Task: estimate the ML-r2SCAN meta-GGA result for Ga$_{2}$AsSb(001) covered by PtGa$_{2}$.
Answer: interface energy 0.75 J/m²

Task: estimate the ML-r2SCAN meta-GGA result for Os on InAlAs2(001).
Answer: interface energy 1.85 J/m²

Q: What does ML-r2SCAN meta-GGA give for AlGaN$_{2}$(0001) covered by Ta$_{3}$Au?
A: The interface energy is 0.70 J/m².

Q: What does ML-r2SCAN meta-GGA give for gallium phosphide (100) covered by VAu$_{2}$?
A: The interface energy is 0.81 J/m².